crystalline HfWC2 deposited on ZrO2, with 4.5 O/nm² at the interface | ML-r2SCAN (remark: a learned potential made the glass; this method failed a lab check) | eWF: 3.74 eV
crystalline Hf3WC4 deposited on HfO2 | ML-r2SCAN (remark: a learned potential made the glass; this method failed a lab check) | eWF: 3.96 eV
largely disordered ReTi deposited on HfSiO4 | ML-r2SCAN (remark: a learned potential made the glass; this method failed a lab check) | eWF: 4.13 eV
largely disordered BeW deposited on HfO2 | ML-r2SCAN (remark: a learned potential made the glass; this method failed a lab check) | eWF: 3.88 eV
Tc3Ni on amorphous SiO2 | ML-r2SCAN (remark: a learned potential made the glass; this method failed a lab check) | eWF: 4.28 eV
Rh3Al deposited on HfSiO4 | ML-r2SCAN (remark: a learned potential made the glass; this method failed a lab check) | eWF: 4.73 eV
largely disordered Al deposited on ZrO2 | ML-r2SCAN (remark: a learned potential made the glass; this method failed a lab check) | eWF: 3.63 eV
Ru3W deposited on Al2O3 | ML-r2SCAN (remark: a learned potential made the glass; this method failed a lab check) | eWF: 4.43 eV
Sb3Ti deposited on Al2O3 | ML-r2SCAN (remark: a learned potential made the glass; this method failed a lab check) | eWF: 4.55 eV
Bi3Lu deposited on ZrO2 | ML-r2SCAN (remark: a learned potential made the glass; this method failed a lab check) | eWF: 3.76 eV
crystalline ZrC deposited on HfSiO4 | ML-r2SCAN (remark: a learned potential made the glass; this method failed a lab check) | eWF: 4.57 eV
VCa deposited on SiO2 | ML-r2SCAN (remark: a learned potential made the glass; this method failed a lab check) | eWF: 2.97 eV